# Surrogate-model predictions for real and hypothetical materials (not simulated directly)

We ran ML-r2SCAN with HSE06's shift on amorphous Si₂₉.₁Ca₁₂.₅O₃₃.₉N₂₄.₅ (remark: a learned potential made the glass; this method failed a lab check) and found that its predicted Tauc bandgap Eg is 5.21 eV.
When amorphous Hf35Y29Al23Ti13 oxide is calculated with ML-r2SCAN with HSE06's shift (remark: a learned potential made the glass; this method failed a lab check), the predicted Tauc bandgap Eg is 4.47 eV.
When amorphous Ge48As23Te20Se9 is calculated with ML-r2SCAN with HSE06's shift (remark: a learned potential made the glass; this method failed a lab check), the predicted Tauc bandgap Eg is 0.42 eV.
When amorphous aluminum calcium silicon oxide (Al₀.₆₅Ca₀.₂Si₀.₁₅O₁.₄₇₅) is calculated with ML-r2SCAN with HSE06's shift (remark: a learned potential made the glass; this method failed a lab check), the predicted Tauc bandgap Eg is 5.83 eV.
When amorphous Si₃₁.₅Ba₄.₈Al₃.₆O₃₃.₆N₂₆.₄ is calculated with ML-r2SCAN with HSE06's shift (remark: a learned potential made the glass; this method failed a lab check), the predicted Tauc bandgap Eg is 5.04 eV.
When amorphous La52Ba48 oxide is calculated with ML-r2SCAN with HSE06's shift (remark: a learned potential made the glass; this method failed a lab check), the predicted Tauc bandgap Eg is 4.18 eV.
When amorphous titanium lutetium oxide (Ti₀.₅₄Lu₀.₄₆O₁.₇₇) is calculated with ML-r2SCAN with HSE06's shift (remark: a learned potential made the glass; this method failed a lab check), the predicted Tauc bandgap Eg is 4.28 eV.
When amorphous Nb54Fe46 oxide is calculated with ML-r2SCAN with HSE06's shift (remark: a learned potential made the glass; this method failed a lab check), the predicted Tauc bandgap Eg is 4.00 eV.